Estimates for ideal, clean interfaces

formula  method  remark  work of separation [J/m²]
film of Na₂PtO₂(011) (Immm) on GdAlO₃(110) (Pnma)  ML-r2SCAN+rVV10  -  1.4
film of FePt(001) (P4/mmm) on SiSe₂(100) (Ibam)  ML-r2SCAN+rVV10  this method failed a lab check: work of separation  2.1
film of Mg(0001) (P6₃/mmc) on Pt₂Si(101) (I4/mmm)  ML-r2SCAN+rVV10  -  2.6
film of Cu(111) (Fm3̄m) on CoPt(001) (P4/mmm)  ML-r2SCAN+rVV10  -  3.7